Estimated by a model fitted to DFT

- diamond cubic elemental silicon (Fd3̄m), substitutional fluorine dopant adjacent to a nickel interstitial: ML-predicted HSE06 (remark: shallow levels aren't counted) (0/-1) charge transition level above the VBM 0.81 eV
- cubic C (carbon) (Fd3̄m), monovacancy adjacent to a cobalt interstitial: ML-HSE06 (remark: shallow levels aren't counted) (-1/-2) charge transition level above the VBM 4.88 eV
- baddeleyite-type hafnium(IV) oxide, lithium atom occupying a hafnium lattice site adjacent to an oxygen vacancy defect: ML-predicted HSE06 (remark: shallow levels aren't counted) (+1/-1) charge transition level above the VBM 1.32 eV
- theta-aluminum(III) oxide, germanium atom occupying an aluminum lattice site adjacent to an aluminum vacancy defect: ML-HSE06 (remark: shallow levels aren't counted) (+1/0) charge transition level above the VBM 0.64 eV
- 4H-carborundum (P6₃mc), yttrium atom occupying a silicon lattice site adjacent to a hydrogen interstitial: surrogate HSE06 (remark: shallow levels aren't counted) (+1/0) charge transition level above the VBM 0.17 eV
- wurtzite GaN (P63mc), Ga on N's site next to a vacancy of Ga: ML-predicted HSE06 (remark: shallow levels aren't counted) (+3/+1) charge transition level above the VBM 1.27 eV
- beta-gallium sesquioxide (C2/m), phosphorus atom occupying a gallium lattice site adjacent to a phosphorus atom occupying an oxygen lattice site: estimated HSE06 (remark: shallow levels aren't counted) (+1/-1) charge transition level above the VBM 4.06 eV
- monoclinic zirconium(IV) oxide, cobalt interstitial adjacent to a hydrogen interstitial: ML-predicted HSE06 (remark: shallow levels aren't counted) (0/-1) charge transition level above the VBM 4.3 eV